- HoRh(110) on Nb(110): ML-r2SCAN+rVV10 (remark: this method failed a lab check) work of separation 3.5 J/m²
- Ce(111) on BeO(10−10) (wurtzite structure): ML-r2SCAN+rVV10 (remark: this method failed a lab check) work of separation 1.0 J/m²
- monolayer SnSe2 contacted by Cu(110): ML-r2SCAN+rVV10 unrelaxed work of separation 3.7 J/m²
- Sr2Be3Sc2B2O11 (space group No. 119): ML-r2SCANh formation energy -3.2 eV per atom
- Y5GeSb3 (space group No. 193), (10-10) face: an ML model of the study of adsorption in HSE06+D4 (starting from r2SCAN's structures) adsorption energy of H by HSE06+D4 -1.1 eV
- TiRe on AlGaN2(10-10): ML-r2SCAN interface energy 1.0 J/m²
- interface of NaNbxSb1−xO3 (x = 0.5) with NaNbO3 grown on AgNbO3(001): an ML model of a dielectric-dependent hybrid with spin–orbit coupling (remark: this method failed a lab check) electron barrier from the first layer into the second -0.9 eV
- Os(0001)/TiO2(110) (brookite structure): ML-r2SCAN+rVV10 with HSE06 band edges electron barrier 0.6 eV
- Y3Cu2Zn (space group No. 164), (01-12) face: ML-RPBE adsorption energy of H by RPBE -0.7 eV
- Sc2In5GaGe4 (space group P-4): ML-r2SCAN shear modulus 23 GPa
- C6H12N4O6 (space group No. 14): ML-r2SCAN+rVV10 bulk modulus 19 GPa
- Pd7SnGe2 (space group No. 139), (116) face: ML-r2SCAN surface energy 1.3 J/m²
- interface of In0.375Ga0.625As0.8125Sb0.1875 with Al0.625Ga0.375As0.375Sb0.625 grown on AlAs0.625Sb0.375(001): ML-HSE06 with spin–orbit coupling (remark: this method failed a lab check) hole barrier from the first layer into the second -0.1 eV
- K2Ba3Th2PbS11 (space group No. 10): ML-r2SCAN+rVV10 formation energy -1.8 eV per atom
- RuMo2Se4 (space group P-1), Br on Se's site: ML-HSE06 (remark: further charges may be stable) transition level above valence band (+1/0) 0.9 eV
- a-GaAsSe (atomic ratio Ga:As:Se = 13:19:68): ML-r2SCAN+D3 (remark: a learned potential made the glass) estimated gap without tail states 1.5 eV
- OsRu on amorphous HfSiO4: ML-r2SCAN (remark: a learned potential made the glass) unrelaxed work of separation 1.1 J/m²
- Ag2SnTe2Se (space group No. 36): ML-r2SCAN hole mass 0.7 m_e
- La3Fe2Sn4 (space group No. 12), (100) face: ML-r2SCAN surface energy 0.9 J/m²
- Nb3Si2(100) contact to BaCu4S3(010): ML-r2SCAN+rVV10 with HSE06 band edges (remark: this method failed a lab check) electron barrier -0.1 eV
- interface of AlxGa1−xP (x = 0.6875) with AlxGa1−xP (x = 0.3125) grown on Al0.1875Ga0.8125P(001): ML-HSE06 with spin–orbit coupling (remark: this method failed a lab check) hole barrier from the first layer into the second -0.2 eV
- MgZnSn2N2P2 (space group No. 5): ML-r2SCAN estimated band gap 0.8 eV
- CoNiSr amorphous alloy (atomic ratio Co:Ni:Sr = 54:26:20): ML-r2SCAN (remark: a learned potential made the glass; the modulus is about 15% above a fully relaxed glass's) Young's modulus 63 GPa
- Hf12B4W7Au3C8 (space group P-6m2): ML-r2SCAN formation energy -0.7 eV per atom